Estimates for ideal, clean interfaces

Crystal  Functional  Work of separation W_sep [J m⁻²]
I-42d ZnGeP2(100) on Cmc21 Ca3Ti2O7(100)  ML-estimated r2SCAN+rVV10  1.1